- Sr6CaZr(AlO3)6 [No. 148], at 300 K: ML-r²SCAN frequency below which heat is carried (50%) 51.2 cm-1
- Ga3PSe2 [No. 160]: ML-r²SCAN net magnetic moment 0.000 μB/atom
- SrYAu2Bi4 [No. 99]: ML-r²SCAN+rVV10 reflectance (450 nm) 58.0 %
- C10H14ClN3O2 [Cc]: ML-r²SCAN+rVV10 shifted to the HSE06 gap onset of direct absorption at 1 per μm 3.59 eV